Surrogate-model predictions

When a Co atom at an interstitial site beside S on the O site in α-Al2O3 is calculated with ML-predicted HSE06 (remark: shallow levels aren't counted), the transition level below conduction band (0/-1) is 1.09 eV.
We ran surrogate HSE06 on a single Sc atom replacing Si and P at a site normally held by Si on neighbouring sites in alpha-quartz SiO2 (P3221) (remark: shallow levels aren't counted) and found that its CBM-referenced depth of ε(0/-2) is 1.08 eV.
We ran estimated HSE06 on a complex of one Fe atom in an interstitial position and Nb on the Zr sublattice at nearest-neighbour separation in monoclinic ZrO2 (P21/c) (remark: shallow levels aren't counted) and found that its E_C − ε(-1/-2) is 0.02 eV.
We ran estimated HSE06 on the In monovacancy directly beside the Sn-on-Zn substitution in InGaZnO4 (P2/m) (an ordered alloy) (remark: shallow levels aren't counted) and found that its E_C − ε(0/-1) is 1.95 eV.
We ran surrogate DFT-HSE06 on interstitial Ni next to interstitial vanadium (V, which isn't a vacancy) in monoclinic HfO2 (P21/c) (remark: shallow levels aren't counted) and found that its triple acceptor level (2-/3-) below Ec is 0.07 eV.
When Ti on Ga's site next to interstitial vanadium (V, which isn't a vacancy) in CuAu-I ordered InGaAs2 (P-4m2) (an ordered alloy) is calculated with ML-estimated HSE06 (remark: shallow levels aren't counted), the Ec − ε(1+/0) is 0.08 eV.
We ran ML-estimated HSE06 on a Fe atom occupying a Si site beside F on the O site in hafnon (HfSiO4) (remark: shallow levels aren't counted) and found that its E_C − ε(+1/0) is 6.02 eV.
We ran ML-estimated HSE06 on a complex of a Sb_Ge substitution and a Na_i interstitial in diamond-cubic Ge (Fd-3m) (remark: shallow levels aren't counted) and found that its +2/0 transition level relative to the CBM (downward) is 0.13 eV.
When the Hf_In-Re_In complex in bixbyite In2O3 is calculated with ML-predicted HSE06 (remark: shallow levels aren't counted), the E_C − ε(+5/+4) is 1.65 eV.
We ran estimated HSE06 on a nearest-neighbor pair of Sr at a Sn site and Hf on the Sn site in rutile SnO2 (remark: shallow levels aren't counted) and found that its +1/0 transition level relative to the CBM (downward) is 2.4 eV.
We ran estimated HSE06 on an interstitial vanadium atom neighboring an interstitial Li atom in beta-gallium oxide (remark: shallow levels aren't counted) and found that its E_CBM - E(+1/+2) is 0.6 eV.
When an extra, interstitial Cr atom beside F at a N site in alpha-GaN is calculated with ML-predicted HSE06 (remark: shallow levels aren't counted), the +3/+2 level below the conduction band minimum is 1.94 eV.
We ran ML-predicted HSE06 on a complex of the Na_Cu substitutional defect and substitutional S on the O site at nearest-neighbour separation in cuprite Cu2O (remark: shallow levels aren't counted) and found that its +1/0 transition level relative to the CBM (downward) is 1.71 eV.
We ran ML-estimated HSE06 on Sr substituting for C next to a H atom at an interstitial site in diamond (C) (remark: shallow levels aren't counted) and found that its E_C − ε(+2/+1) is 5.03 eV.
When Ca on Si's site next to Si on N's site in beta-Si3N4 is calculated with estimated HSE06 (remark: shallow levels aren't counted), the charge transition level (+1/0) below the conduction band minimum is 3.14 eV.